Machine-learning estimates, not calculations

compound; space group; system; functional; remark; result
4H-silicon carbide; P6₃mc; S substitutional on C next to a Be substitutional on C (S_C–Be_C); surrogate HSE06; shallow levels aren't counted; E(1+/2+) - E_VBM 0.2 eV
anatase titania; I4₁/amd; Sr substitutional on Ti next to a F substitutional on O (Sr_Ti–F_O); ML-estimated HSE06; -; binding energy of the complex (positive means attraction) for (F_O–Sr_Ti)¹⁺ from F_O¹⁺ + Sr_Ti⁰ 0.39 eV
h-BN; P63/mmc; F on N's site next to interstitial Mn; ML-estimated HSE06; shallow levels aren't counted; E(0/1+) - E_VBM 3.15 eV
rhombohedral LAO; -; vacant O site next to a C substitutional on La (Va_O–C_La); ML-HSE06; shallow levels aren't counted; E(3−/2−) - E_VBM 4.26 eV
cubic Y2O3; Ia-3; Mg on Y's site next to Mn on Y's site; ML-estimated HSE06; -; binding energy of the complex (positive means attraction) for (Mg_Y–Mn_Y)¹⁻ from Mg_Y¹⁻ + Mn_Y⁰ 0.27 eV
zinc blende aluminum arsenide; -; interstitial Cu next to interstitial Cr (Cuᵢ–Crᵢ); ML-estimated HSE06; shallow levels aren't counted; E_CBM - E(0/1+) 0.25 eV
monoclinic zirconium dioxide; P2₁/c; interstitial C next to a Ga substitutional on Zr (Cᵢ–Ga_Zr); surrogate HSE06; -; binding energy of the complex (positive means attraction) for (Ga_Zr–Cᵢ)⁰ from Ga_Zr¹⁻ + Cᵢ¹⁺ 1.33 eV
silicon (Si); Fd3̄m; Si-vacancy-assisted migration of Si-site Au, diamond-cubic, singly positive; surrogate r2SCAN; -; migration barrier 1.13 eV